Predictions of a model fitted to DFT (not first-principles results).

According to ML-r2SCAN, CuTi18Te6H2 in P2/c has a formation energy of -0.46 eV/atom.